Crystal  Symmetry  Case  Theory  Surface energy γ [J/m²]
Na2CoCuIn4Si2  I4/mmm  (101) facet  ML-r²SCAN  0.62
PdSiB2O6  P-1  (001) surface  ML-r²SCAN  0.59
BaLaTi2O5P  P1  (101) surface  ML-r²SCAN  1.01
LiBeGe14Sn  F-43m  (211) surface  ML-r²SCAN  0.94